Approximate values from a learned model for real and hypothetical materials

Calculations on the BaSn0.75Ti0.25O3/La0.5Bi0.5Lu0.5Y0.5O3 heterojunction, pseudomorphic on Ba0.5Pb0.5SnO3(001) with an ML model of a dielectric-dependent hybrid + spin-orbit coupling (remark: this method failed a lab check) yield a VBO (BaSn0.75Ti0.25O3 − La0.5Bi0.5Lu0.5Y0.5O3) of -1.29 eV.